compound & space group & case & functional & electron affinity χ [eV] \\
\hline
ZrO3 & P21/m & (101) surface, from the bulk band edges & ML-r2SCAN+rVV10 & 3.69 \\
Mg$_{2}$WO$_{5}$ & Pnma, #62 & (1 0 1)-oriented surface, from the bulk band edges & ML-r2SCAN & 3.75 \\